Approximate values from a learned model for known or invented materials (not simulated directly).

Task: estimate the ML-DFT (r2SCAN) result for a neutral Th vacancy defect (VTh) in Th2Pd2W in #127 (Th-rich chemical potentials).
Answer: defect formation energy 3.15 eV

Task: estimate the ML model of a dielectric-dependent hybrid with spin–orbit coupling result for SrZr0.75Sn0.25O3/SrSnO3 on KTaO3(001) (remark: this method failed a lab check).
Answer: valence-band edge of the first layer above that of the second layer 0.13 eV

Q: What does ML-hybrid DFT (HSE06) give for Ca2NiO6 in Pnnm?
A: The electronic part of the relative permittivity (ε_el) is 4.20.

Q: What does ML-r2SCAN+rVV10 with HSE06 band edges give for BeS(110)/VFeSb(100)?
A: The valence-band edge of the film above that of the substrate is -1.96 eV.

Task: estimate the ML-DFT (r2SCAN) result for Na6MgF8 in #225.
Answer: hole eff. mass 13.9 m_e

Q: What does ML-DFT (r2SCAN) give for SrY2S2F4 in #139 (at a temperature of 300 K)?
A: The phonon thermal conductivity of the isotopically pure crystal is 4.3 W/(m K).

Task: estimate the ML-r2SCAN+rVV10 result for a CuBSe2(110)/LaCuO2(01-12) junction (remark: this method failed a lab check).
Answer: W_sep 0.60 J m⁻²

Q: What does ML-r2SCAN+rVV10 give for a HfRu(111)/Ba2BiSbO6(10-14) junction, coincidence cell 2 (remark: this method failed a lab check)?
A: The W_sep is 3.28 J m⁻².

Task: estimate the ML-r2SCAN+rVV10 result for CsY(SO3)Cl2 in #36.
Answer: hole eff. mass 8.6 m_e

Q: What does ML-r2SCAN+rVV10 give for SrLaP2 in #189 (at a temperature of 300 K)?
A: The phonon thermal conductivity of the isotopically pure crystal is 5.2 W/(m K).

Q: What does ML-r2SCAN+rVV10 with HSE06 band edges give for rhombohedral CuAlO2(01-12)/Li3NbO4(100)?
A: The valence-band edge of the film above that of the substrate is 2.69 eV.

Task: estimate the ML-hybrid DFT (HSE06) result for Ca2LaAl3HfSi2O14 in #5.
Answer: electronic part of the relative permittivity (ε_el) 3.13

Task: estimate the ML-hybrid DFT (HSE06) result for CdBe2Sc2Ti2O10 in #14.
Answer: estimated bandgap 4.54 eV

Q: What does ML-DFT (r2SCAN) give for Al8CON6 in Pmn21?
A: The hole eff. mass is 1.99 m_e.

Q: What does ML-r2SCAN+rVV10 with HSE06 band edges give for monolayer HfSe2 on Ta2Se (remark: this method failed a lab check)?
A: The Schottky barrier to the conduction band is 0.18 eV.

Task: estimate the ML-hybrid DFT (HSE06) result for the (0001) surface plane of PdSn2O6 in #162 (from the bulk band edges).
Answer: E_vac − E_VBM 9.62 eV

Task: estimate the ML-DFT (r2SCAN) result for amorphous Cr49N39H12 at 2.403 g/cm³ (remark: a learned potential made the glass).
Answer: static relative permittivity 14.4

Q: What does ML-r2SCAN with HSE06 band edges give for Sc3In/AlGaSb2(110) (remark: this method failed a lab check)?
A: The Schottky barrier to the conduction band is 0.27 eV.

Q: What does ML-r2SCAN+rVV10 give for a Pb(111)/TiAl-terminated Ti3AlC(111) stack (remark: this method failed a lab check)?
A: The W_sep is 2.22 J m⁻².

Task: estimate the ML-DFT (r2SCAN) result for the (010) surface plane of LuZrGe4 in #38.
Answer: γ_surf 1.27 J m⁻²

Task: estimate the ML-DFT (r2SCAN) result for HfMn8Cr7NiW7 in I4/mmm.
Answer: shear modulus 111 GPa

Q: What does ML-DFT (r2SCAN) give for Cu4Au3Ga2 in #12?
A: The plasma energy is 7.32 eV.

Task: estimate the ML-DFT (r2SCAN) result for the (110) surface plane of La3AlTe6 in #36.
Answer: E_vac − E_VBM 4.80 eV

Task: estimate the ML-r2SCAN+rVV10 with HSE06 band edges result for a Cr(100) contact to single-layer MoSi2N4 (remark: this method failed a lab check).
Answer: Schottky barrier to the conduction band -0.03 eV